Values estimated by a neural network (not first-principles results).

When In₀.₃₁₂₅Ga₀.₆₈₇₅As/ZnSe₀.₇₅Te₀.₂₅, pseudomorphic on GaAs(001) is calculated with ML-HSE06 + spin-orbit coupling, the estimated band gap E_g of ZnSe₀.₇₅Te₀.₂₅ is 1.92 eV. We ran ML-HSE06 + spin-orbit coupling on In₀.₀₆₂₅Al₀.₁₂₅Ga₀.₈₁₂₅As₀.₇₅P₀.₂₅/ZnSe₀.₈₁₂₅Te₀.₁₈₇₅, pseudomorphic on InAs(001) and found that its estimated band gap E_g of ZnSe₀.₈₁₂₅Te₀.₁₈₇₅ is 1.26 eV. We ran ML-HSE06 + spin-orbit coupling on MgS/GaSb, pseudomorphic on GaSb(110) and found that its estimated band gap E_g of GaSb is 0.614 eV. When In0.6875Al0.3125As/In0.0625Al0.9375As0.125Sb0.875 on GaAs0.25Sb0.75(001) is calculated with ML-HSE06 + spin-orbit coupling, the estimated band gap E_g of In₀.₀₆₂₅Al₀.₉₃₇₅As₀.₁₂₅Sb₀.₈₇₅ is 1.30 eV. When In₀.₅₆₂₅Al₀.₃₁₂₅Ga₀.₁₂₅As/Al₀.₈₇₅Ga₀.₁₂₅As₀.₇₅P₀.₂₅, pseudomorphic on GaAs(001) is calculated with ML-HSE06 + spin-orbit coupling, the estimated band gap E_g of Al₀.₈₇₅Ga₀.₁₂₅As₀.₇₅P₀.₂₅ is 1.93 eV. When InAs₀.₈₇₅Sb₀.₁₂₅/GaSb, pseudomorphic on InAs(001) is calculated with ML-HSE06 + spin-orbit coupling, the estimated band gap E_g of GaSb is 0.602 eV. When In₀.₆₈₇₅Ga₀.₃₁₂₅As/In₀.₁₈₇₅Al₀.₈₁₂₅As, pseudomorphic on Zn₀.₆₈₇₅Cd₀.₃₁₂₅Se(001) is calculated with ML-HSE06 + spin-orbit coupling, the estimated band gap E_g of In₀.₁₈₇₅Al₀.₈₁₂₅As is 1.93 eV. When In₀.₂₅Ga₀.₇₅Sb/In₀.₁₂₅Al₀.₈₇₅As, pseudomorphic on AlAs₀.₃₁₂₅Sb₀.₆₈₇₅(001) is calculated with ML-HSE06 + spin-orbit coupling, the estimated band gap E_g of In₀.₁₂₅Al₀.₈₇₅As is 1.45 eV. We ran ML-HSE06 + spin-orbit coupling on AlAs/In₀.₃₇₅Ga₀.₆₂₅As₀.₃₇₅Sb₀.₆₂₅, pseudomorphic on InAs(110) and found that its estimated band gap E_g of In₀.₃₇₅Ga₀.₆₂₅As₀.₃₇₅Sb₀.₆₂₅ is 0.276 eV. When In₀.₂₅Ga₀.₇₅Sb/In₀.₆₈₇₅Al₀.₁₈₇₅Ga₀.₁₂₅P, pseudomorphic on GaSb(110) is calculated with ML-HSE06 + spin-orbit coupling, the estimated band gap E_g of In₀.₆₈₇₅Al₀.₁₈₇₅Ga₀.₁₂₅P is 0.77 eV. We ran ML-HSE06 + spin-orbit coupling on In₀.₁₈₇₅Al₀.₈₁₂₅Sb/InAs, pseudomorphic on InP(001) and found that its estimated band gap E_g of InAs is 0.347 eV. When In0.5625Ga0.4375As/GaSb on In0.9375Al0.0625As(001) is calculated with ML-HSE06 + spin-orbit coupling, the estimated band gap E_g of GaSb is 0.630 eV. When Zn₀.₆₈₇₅Cd₀.₃₁₂₅Se/Al₀.₄₃₇₅Ga₀.₅₆₂₅As, pseudomorphic on GaAs(001) is calculated with ML-HSE06 + spin-orbit coupling, the estimated band gap E_g of Al₀.₄₃₇₅Ga₀.₅₆₂₅As is 1.95 eV. When GaAs₀.₃₇₅P₀.₆₂₅/Al₀.₈₇₅Ga₀.₁₂₅As, pseudomorphic on InP(001) is calculated with ML-HSE06 + spin-orbit coupling, the estimated band gap E_g of Al₀.₈₇₅Ga₀.₁₂₅As is 1.62 eV. When GaP/MgS₀.₈₇₅Te₀.₁₂₅, pseudomorphic on GaAs(001) is calculated with ML-HSE06 + spin-orbit coupling, the estimated band gap E_g of MgS₀.₈₇₅Te₀.₁₂₅ is 3.32 eV. We ran ML-HSE06 + spin-orbit coupling on In₀.₇₅Al₀.₁₂₅Ga₀.₁₂₅P/GaP, pseudomorphic on AlP(001) and found that its estimated band gap E_g of GaP is 2.16 eV. When Zn₀.₄₃₇₅Cd₀.₅₆₂₅Se₀.₆₂₅Te₀.₃₇₅/Hg₀.₅₆₂₅Mg₀.₄₃₇₅Te, pseudomorphic on CdTe(001) is calculated with ML-HSE06 + spin-orbit coupling, the estimated band gap E_g of Hg₀.₅₆₂₅Mg₀.₄₃₇₅Te is 0.96 eV. We ran ML-HSE06 + spin-orbit coupling on AlAs0.875P0.125/Zn0.9375Mg0.0625S0.3125Se0.6875 on In0.875Al0.125As(001) and found that its estimated band gap E_g of Zn₀.₉₃₇₅Mg₀.₀₆₂₅S₀.₃₁₂₅Se₀.₆₈₇₅ is 1.45 eV. When Hg₀.₁₈₇₅Cd₀.₈₁₂₅Se/In₀.₉₃₇₅Ga₀.₀₆₂₅As₀.₆₈₇₅P₀.₃₁₂₅, pseudomorphic on InP(001) is calculated with ML-HSE06 + spin-orbit coupling, the estimated band gap E_g of In₀.₉₃₇₅Ga₀.₀₆₂₅As₀.₆₈₇₅P₀.₃₁₂₅ is 0.65 eV. We ran ML-HSE06 + spin-orbit coupling on Hg0.25Mg0.75Se/In0.3125Al0.6875As0.875Sb0.125 on InP(001) and found that its estimated band gap E_g of In₀.₃₁₂₅Al₀.₆₈₇₅As₀.₈₇₅Sb₀.₁₂₅ is 1.57 eV. We ran ML-HSE06 + spin-orbit coupling on Al₀.₉₃₇₅Ga₀.₀₆₂₅Sb/AlSb, pseudomorphic on InP(001) and found that its estimated band gap E_g of AlSb is 1.09 eV. When In₀.₁₂₅Ga₀.₈₇₅As/Al₀.₁₂₅Ga₀.₈₇₅As₀.₆₂₅P₀.₃₇₅, pseudomorphic on GaAs₀.₃₇₅P₀.₆₂₅(001) is calculated with ML-HSE06 + spin-orbit coupling, the estimated band gap E_g of Al₀.₁₂₅Ga₀.₈₇₅As₀.₆₂₅P₀.₃₇₅ is 1.91 eV. We ran ML-HSE06 + spin-orbit coupling on Zn0.125Mg0.875S0.3125Se0.6875/In0.8125Ga0.1875As on InAs0.9375Sb0.0625(110) and found that its estimated band gap E_g of In₀.₈₁₂₅Ga₀.₁₈₇₅As is 0.258 eV. We ran ML-HSE06 + spin-orbit coupling on In₀.₁₂₅Al₀.₀₆₂₅Ga₀.₈₁₂₅Sb/In₀.₅₆₂₅Al₀.₄₃₇₅Sb, pseudomorphic on InP(001) and found that its estimated band gap E_g of In₀.₅₆₂₅Al₀.₄₃₇₅Sb is 0.67 eV. We ran ML-HSE06 + spin-orbit coupling on In₀.₈₇₅Al₀.₁₂₅As/Al₀.₆₈₇₅Ga₀.₃₁₂₅Sb, pseudomorphic on InAs(001) and found that its estimated band gap E_g of Al₀.₆₈₇₅Ga₀.₃₁₂₅Sb is 1.30 eV. We ran ML-HSE06 + spin-orbit coupling on Al₀.₅In₀.₅N/Al₀.₅₆₂₅Ga₀.₄₃₇₅N, pseudomorphic on In₀.₁₂₅Ga₀.₈₇₅N(0001) and found that its estimated band gap E_g of Al₀.₅₆₂₅Ga₀.₄₃₇₅N is 3.85 eV. When Zn₀.₉₃₇₅Cd₀.₀₆₂₅Te/CdS₀.₁₂₅Se₀.₈₇₅, pseudomorphic on In₀.₃₁₂₅Al₀.₆₈₇₅As₀.₄₃₇₅Sb₀.₅₆₂₅(001) is calculated with ML-HSE06 + spin-orbit coupling, the estimated band gap E_g of CdS₀.₁₂₅Se₀.₈₇₅ is 1.43 eV. When Hg0.5Zn0.0625Cd0.4375Se0.4375Te0.5625/In0.6875Al0.3125As0.875Sb0.125 on MgS0.0625Te0.9375(001) is calculated with ML-HSE06 + spin-orbit coupling, the estimated band gap E_g of In₀.₆₈₇₅Al₀.₃₁₂₅As₀.₈₇₅Sb₀.₁₂₅ is 0.308 eV. We ran ML-HSE06 + spin-orbit coupling on CdS0.25Se0.75/InAs on AlAs0.25Sb0.75(001) and found that its estimated band gap E_g of InAs is 0.309 eV. When In₀.₆₂₅Ga₀.₃₇₅As₀.₉₃₇₅P₀.₀₆₂₅/In₀.₂₅Al₀.₇₅Sb, pseudomorphic on InP(001) is calculated with ML-HSE06 + spin-orbit coupling, the estimated band gap E_g of In₀.₂₅Al₀.₇₅Sb is 0.86 eV. We ran ML-HSE06 + spin-orbit coupling on Hg₀.₅Zn₀.₅S/Al₀.₈₇₅Ga₀.₁₂₅As₀.₇₅Sb₀.₂₅, pseudomorphic on InP(001) and found that its estimated band gap E_g of Al₀.₈₇₅Ga₀.₁₂₅As₀.₇₅Sb₀.₂₅ is 1.57 eV. When InAs/In₀.₅Al₀.₃₇₅Ga₀.₁₂₅As₀.₈₇₅P₀.₁₂₅, pseudomorphic on Ge(110) is calculated with ML-HSE06 + spin-orbit coupling, the estimated band gap E_g of In₀.₅Al₀.₃₇₅Ga₀.₁₂₅As₀.₈₇₅P₀.₁₂₅ is 1.33 eV.